Machine-learning estimates, not calculations

Calculations on ScS(100)/TiGa$_{3}$(101) with surrogate r²SCAN+rVV10 yield a work of separation of 1.26 J/m².
With surrogate r²SCAN+rVV10, we obtain for Fm-3m Ni(111) on Pnma IrGe(001) a work of separation of 3.42 J/m².
Calculations on TaB$_{2}$(10$\bar{1}$1)/rhombohedral CuAlO$_{2}$(01$\bar{1}$2) with surrogate r²SCAN+rVV10 (remark: this method failed a lab check: work of separation) yield a work of separation of 0.99 J/m².
With surrogate r²SCAN+rVV10, we obtain for Pt(111)/TaO$_{2}$(101) a work of separation of 3.7 J/m².
Calculations on ZrRu(111)/Rh(111) with surrogate r²SCAN+rVV10 yield a work of separation of 4.62 J/m².
Calculations on Nb$_{3}$Si(110)/Ta$_{6}$S(001) with surrogate r²SCAN+rVV10 yield a work of separation of 5.49 J/m².
Calculations on Sb$_{2}$Te(0001)/NiWO$_{4}$(120) with surrogate r²SCAN+rVV10 (remark: this method failed a lab check: work of separation) yield a work of separation of 0.53 J/m².
Calculations on Cu(001) on Ti2N(101) (anti-rutile structure) with surrogate r²SCAN+rVV10 (remark: this method has passed no lab check, and failed one on pairs that react) yield a work of separation of 2.82 J/m².
Calculations on tetragonal MoO$_{2}$(100)/TiSi$_{2}$(010) [Fddd] with surrogate r²SCAN+rVV10 yield a work of separation of 2.52 J/m².
Calculations on NbC(100)/NbIr(100) with surrogate r²SCAN+rVV10 yield a work of separation of 3.36 J/m².
With surrogate r²SCAN+rVV10, we obtain for Hf$_{5}$Al$_{3}$N(10$\bar{1}$1)/KBiS$_{2}$(10$\bar{1}$4) (remark: this method failed a lab check: work of separation) a work of separation of 2.28 J/m².
Calculations on the Os(0001)/rutile-structured TiO$_{2}$(110) interface with surrogate r²SCAN+rVV10 (remark: this method failed a lab check: a work of adhesion's change between two substrates) yield a work of separation of 1.37 J/m².
Calculations on Zr$_{5}$Te$_{4}$(100)/InTe(111) with surrogate r²SCAN+rVV10 yield a work of separation of 0.77 J/m².
Calculations on NiAl(110)/BaBiO$_{3}$(111) with surrogate r²SCAN+rVV10 (remark: this method failed a lab check: work of separation) yield a work of separation of 2.91 J/m².
With surrogate r²SCAN+rVV10, we obtain for PtSb(10$\bar{1}$0)/InN(11$\bar{2}$0) (remark: this method failed a lab check: work of separation) a work of separation of 1.2 J/m².
Calculations on La$_{2}$SiO$_{5}$(100)/t-HfO$_{2}$(001) with surrogate r²SCAN+rVV10 yield a work of separation of 1.56 J/m².
With surrogate r²SCAN+rVV10, we obtain for Sr(111) on Zr-ended SrZrO3(010) (orthorhombic perovskite structure) (remark: this method failed a lab check: a work of adhesion's change between two substrates) a work of separation of 1.16 J/m².
With surrogate r²SCAN+rVV10, we obtain for hexagonal C(0001)/V(110) a work of separation of 1.99 J/m².
With surrogate r²SCAN+rVV10, we obtain for LiGa(111)/HoTl(110) a work of separation of 1.37 J/m².
With surrogate r²SCAN+rVV10, we obtain for Cu$_{3}$Al(100)/SrTl(111) a work of separation of 1.79 J/m².
With surrogate r²SCAN+rVV10, we obtain for Sr$_{3}$Ti$_{2}$O$_{7}$(001)/Sr$_{2}$Sn(001) a work of separation of 0.64 J/m².
Calculations on ZrH$_{2}$(101)/InGa$_{3}$N$_{4}$(010) [wurtzite (11-20)] with surrogate r²SCAN+rVV10 (remark: this method failed a lab check: work of separation) yield a work of separation of 2.07 J/m².
With surrogate r²SCAN+rVV10, we obtain for TaO$_{2}$(110)/CaF$_{2}$(110) (remark: this method failed a lab check: work of separation) a work of separation of 1.31 J/m².
With surrogate r²SCAN+rVV10, we obtain for I4/m Nb5Te4(110) on Cmcm ZrSi(001) a work of separation of 1.36 J/m².